Machine-learning estimates for possibly hypothetical materials

We ran ML-r2SCAN+rVV10 on amorphous Ge26Te64S10 (remark: a learned potential made the glass) and found that its density is 5.12 g/cm³.

We ran ML-r2SCAN meta-GGA on TiZrHf metallic glass (atomic ratio Ti:Zr:Hf = 42:39:19) (remark: a learned potential made the glass) and found that its density is 7.24 g/cm³.

We ran ML-r2SCAN+rVV10 on amorphous Ge4Te62S34 (remark: a learned potential made the glass) and found that its density is 4.76 g/cm³.

We ran ML-r2SCAN+rVV10 on a-Si–Mg–Ti–O (18.4 at.% Si, 12.8 at.% Mg, 6.4 at.% Ti and 62.4 at.% O) (remark: a learned potential made the glass) and found that its density is 2.85 g/cm³.

We ran ML-r2SCAN+rVV10 on amorphous In37As10Te53 (remark: a learned potential made the glass) and found that its density is 5.71 g/cm³.

We ran ML-r2SCAN+rVV10 on a-Te–B–O–N (26.1 at.% Te, 14.7 at.% B, 29.6 at.% O and 29.6 at.% N) (remark: a learned potential made the glass) and found that its density is 4.46 g/cm³.

When a-AsSb (atomic ratio As:Sb = 61:39) is calculated with ML-r2SCAN+rVV10 (remark: a learned potential made the glass), the density is 5.58 g/cm³.

When a-GeSeS (atomic ratio Ge:Se:S = 34:23:43) is calculated with ML-r2SCAN+rVV10 (remark: a learned potential made the glass), the density is 3.24 g/cm³.

We ran ML-r2SCAN+rVV10 on a-Sn19.6In13.3Zn4.1O63.1 (remark: a learned potential made the glass) and found that its density is 6.64 g/cm³.

We ran ML-r2SCAN+rVV10 on a-Hf–Al–La–O (26.1 at.% Hf, 6.6 at.% Al, 2.1 at.% La and 65.2 at.% O) (remark: a learned potential made the glass) and found that its density is 8.37 g/cm³.

We ran ML-r2SCAN+rVV10 on a-B–Al–Ga–Ti–O (13.5 at.% B, 11.2 at.% Al, 7.4 at.% Ga, 6.6 at.% Ti and 61.3 at.% O) (remark: a learned potential made the glass) and found that its density is 3.20 g/cm³.

When a-Mg–Y–Ge–O–N (16.9 at.% Mg, 13.4 at.% Y, 13 at.% Ge, 43.6 at.% O and 13 at.% N) is calculated with ML-r2SCAN+rVV10 (remark: a learned potential made the glass), the density is 4.40 g/cm³.

When amorphous In56Ge17Sn16Si11 oxide is calculated with ML-r2SCAN+rVV10 (remark: a learned potential made the glass), the density is 5.95 g/cm³.

When a-Al–Si–Sc–O (24.3 at.% Al, 9.9 at.% Si, 3.8 at.% Sc and 62 at.% O) is calculated with ML-r2SCAN+rVV10 (remark: a learned potential made the glass), the density is 2.98 g/cm³.

When NbNiSi metallic glass (atomic ratio Nb:Ni:Si = 53:25:22) is calculated with ML-r2SCAN meta-GGA (remark: a learned potential made the glass), the density is 7.69 g/cm³.

We ran ML-r2SCAN+rVV10 on a-Nb–W–O (22.8 at.% Nb, 5 at.% W and 72.1 at.% O) (remark: a learned potential made the glass) and found that its density is 4.21 g/cm³.

We ran ML-r2SCAN+rVV10 on amorphous Mo62Nb21Ge17 oxide (remark: a learned potential made the glass) and found that its density is 4.30 g/cm³.

When FeInSiB metallic glass (atomic ratio Fe:In:Si:B = 76:6:10:8) is calculated with ML-r2SCAN meta-GGA (remark: a learned potential made the glass), the density is 7.26 g/cm³.

When a-Zr–La–Si–Ba–O–N (15.9 at.% Zr, 11.8 at.% La, 8.2 at.% Si, 4.9 at.% Ba, 36.1 at.% O and 23.1 at.% N) is calculated with ML-r2SCAN+rVV10 (remark: a learned potential made the glass), the density is 5.32 g/cm³.

We ran ML-r2SCAN+rVV10 on amorphous In48Ti27Sn25 oxide (remark: a learned potential made the glass) and found that its density is 6.11 g/cm³.

We ran ML-r2SCAN+rVV10 on a-Sc–Al–Si–O (22.4 at.% Sc, 9.7 at.% Al, 6.6 at.% Si and 61.3 at.% O) (remark: a learned potential made the glass) and found that its density is 3.40 g/cm³.

When a-InGeTeS (atomic ratio In:Ge:Te:S = 19:13:41:27) is calculated with ML-r2SCAN+rVV10 (remark: a learned potential made the glass), the density is 5.01 g/cm³.

When a-B–Ge–Ga–Sr–O (27.8 at.% B, 4.8 at.% Ge, 4 at.% Ga, 3.2 at.% Sr and 60.3 at.% O) is calculated with ML-r2SCAN+rVV10 (remark: a learned potential made the glass), the density is 2.78 g/cm³.

We ran ML-r2SCAN meta-GGA on amorphous Fe32P37B23Zr8 (remark: a learned potential made the glass) and found that its density is 5.47 g/cm³.

When amorphous Te75Y16Au9 oxide is calculated with ML-r2SCAN+rVV10 (remark: a learned potential made the glass), the density is 5.62 g/cm³.

When a-Sc–Sr–O (37.4 at.% Sc, 3.3 at.% Sr and 59.3 at.% O) is calculated with ML-r2SCAN+rVV10 (remark: a learned potential made the glass), the density is 3.87 g/cm³.

When a-Sn–Si–O (25 at.% Sn, 8.3 at.% Si and 66.7 at.% O) is calculated with ML-r2SCAN+rVV10 (remark: a learned potential made the glass), the density is 5.44 g/cm³.

When a-Zr–Y–Al–Hf–O (14.7 at.% Zr, 14.3 at.% Y, 5.9 at.% Al, 1.8 at.% Hf and 63.3 at.% O) is calculated with ML-r2SCAN+rVV10 (remark: a learned potential made the glass), the density is 5.30 g/cm³.

We ran ML-r2SCAN+rVV10 on a-ZnAsSeS (atomic ratio Zn:As:Se:S = 12:12:41:35) (remark: a learned potential made the glass) and found that its density is 3.66 g/cm³.

When a-Si–B–Al–O–N (18.4 at.% Si, 14.9 at.% B, 5.9 at.% Al, 46.9 at.% O and 14 at.% N) is calculated with ML-r2SCAN+rVV10 (remark: a learned potential made the glass), the density is 2.30 g/cm³.

When a-Zn–Zr–O (25.5 at.% Zn, 16.3 at.% Zr and 58.2 at.% O) is calculated with ML-r2SCAN+rVV10 (remark: a learned potential made the glass), the density is 5.54 g/cm³.

We ran ML-r2SCAN+rVV10 on amorphous Zn32Se49Te19 (remark: a learned potential made the glass) and found that its density is 4.96 g/cm³.